Machine-learning estimates, not calculations

ML-estimated r2SCAN+rVV10 gives I-42d CuInTe2(110) on Pca21 ZrO2(110) a work of separation of 0.63 J/m².
ML-estimated r2SCAN+rVV10 predicts that a film of tetragonal YSi2(001) on SiS2(010) (remark: this method failed a lab check: work of separation) has a work of separation of 0.35 J/m².
ML-estimated r2SCAN+rVV10 gives a film of B(01-12) on NaF(100) a work of separation of 0.53 J/m².
ML-estimated r2SCAN+rVV10 predicts that Ta3N5(110) covered by Hf(0001) (remark: this method failed its lab check) has a work of separation of 3.23 J/m².
ML-estimated r2SCAN+rVV10 gives a film of PtCoO2(0001) on MgO2H2(0001) (remark: this method failed a lab check: work of separation) a work of separation of 1.15 J/m².
ML-estimated r2SCAN+rVV10 predicts that a film of Pb2ZrTiO6(100) [perovskite (110)] on LaP(100) has a work of separation of 1.12 J/m².
ML-estimated r2SCAN+rVV10 predicts that Zn(0001) on MgTiO3(10−14) (ilmenite structure) (remark: this method failed a lab check: a work of adhesion's change between two substrates) has a work of separation of 0.56 J/m².
ML-estimated r2SCAN+rVV10 predicts that La(111) on PtSi(111) (MnP structure) (remark: this method has passed no lab check, and failed one on pairs that react) has a work of separation of 3.11 J/m².